RaTi(PO₄)₂ (P3̄m1)
functional: ML-r2SCAN
valence-band hole effective mass within the ab plane: 2.59 mₑ